None of the values below was calculated or measured; each is a machine-learned estimate of what the named method would yield. Some random noise has been added.

In estimated HSE06, the defect-pair binding energy associated with the chlorine adatom immediately neighbouring sulfur occupying one Se site in single-layer molybdenum diselenide (remark: all defects neutral) is 0.50 eV.
In estimated HSE06, the binding energy E_b (isolated defects minus complex) for neutral pair from neutral constituents associated with P substituting for O next to the Zr interstitial (P_O–Zr_i) in bixbyite indium oxide (Ia-3, cubic) is 1.78 eV.
The table lists the estimated HSE06 binding energy of the added interstitial for a dopant-vacancy complex of composition P4V in diamond cubic Si after capturing a single gold interstitial (remark: all defects neutral) as about 4.2 eV.
For a nearest-neighbor Ru_{Si}–Mo_{Si} pair in silicon (Si), the estimated HSE06 binding energy of the complex for neutral defects (positive = bound) is 1.14 eV.
We report the estimated r2SCAN work of separation (relaxed, with the impurity staying on whichever surface gives the lower energy) for platinum(001) on lithium tantalate (10-10) with 2.8e14 chlorine atoms per square centimetre where the two meet (remark: not checked against measurements) as 0.20 J/m2.
Going by estimated HSE06, the binding energy (positive if they attract) (between neutral defects) for C on Ge's site next to Sb on Ge's site in zinc-blende SiGe (F-43m, an ordered alloy) should be about 0.3 eV.
The segregation energy (energy change on moving the dopant from inside the semiconductor to its most stable interface site) obtained with estimated r2SCAN for a substitutional boron atom placed at the amorphous ErLaO3-on-silicon(001) interface (remark: an idealized interface; a learned potential made the glass) is -0.3 eV.
Within the estimated HSE06 approximation, the binding energy (positive if they attract) (between neutral defects) for nitrogen at the oxygen position complexed with selenium at the oxygen position in antiferrodistortive strontium titanium trioxide takes the value -0.2 eV.
